Estimated by a model fitted to DFT

Compound & Case & Functional & Remark & Result \\
\hline
4H-SiC & Mn_Si + V_Si complex [-1] & ML-predicted HSE06 & - & migration barrier 4.49 eV \\
monoclinic HfO2 & I on the O site beside substitutional Ba on the Hf sublattice & surrogate HSE06 & shallow levels aren't counted & transition level above valence band (+3/+1) 1.3 eV \\